Surrogate-model predictions

{"formula": "Zn(0001) on Pd(110)", "xc": "ML-predicted r2SCAN+rVV10", "separation work [J/m^2]": 3.94}